We used a machine-learned model to estimate what the named method would give for every value below; these are not calculations or measurements. Some random noise has been added.

Applied to a nearest-neighbor H_O–Zrᵢ pair in A-lanthanum oxide, ML-predicted hybrid DFT (HSE06) gives the association energy (neutral pair from neutral constituents, > 0 is attractive) as about 1.9 eV.
The association energy (positive = bound) for neutral defects for an interstitial Ta atom next to a S-on-O substitution (Ta_i–S_O) in wurtzite ZnO (P6_3mc, No. 186), according to ML-predicted hybrid DFT (HSE06), is -0.27 eV.
What does ML-predicted hybrid DFT (HSE06) give for the E_b for neutral pair from neutral constituents (positive if bound) of an As dopant on an O site neighboring an interstitial Mo atom in rhombohedral perovskite LaAlO3? 4.51 eV.
If ML-predicted hybrid DFT (HSE06) is used for a complex of As replacing S and a H interstitial in 2H-moly disulfide (P63/mmc), the resulting binding energy of the complex for neutral pair from neutral constituents (isolated defects minus complex) is 2.3 eV.
Checked the ML-predicted hybrid DFT (HSE06) binding energy (positive if they attract) (between neutral defects) for F on O's site next to interstitial C in HfZrO4 (Pc, an ordered alloy) and got 2.1 eV.
The predicted binding energy of the complex (neutral defects, positive = bound) for the As_C–Ti_Si complex in zinc-blende SiC, using ML-predicted hybrid DFT (HSE06), is 0.6 eV.
With ML-predicted hybrid DFT (HSE06), the association energy (neutral defects, isolated defects minus complex) for a complex of a Cl interstitial and a substitutional Ge impurity at the Mg site (Cl<sub>i</sub>–Ge<sub>Mg</sub>) in rock salt MgO is 4.0 eV.
Within ML-predicted hybrid DFT (HSE06), the binding energy (positive if they attract) (between neutral defects) for a complex of manganese in an interstitial position and manganese in an interstitial position in wurtzite zinc oxide (#186) comes to 2.3 eV.
